compound  space group  functional  result
GeTe(100) surface  Fm-3m  ML-r2SCAN  ionization potential 4.40 eV
NaHgI3  P1  ML-HSE06, on the structure from r2SCAN+rVV10  HSE06 electronic dielectric constant 4.09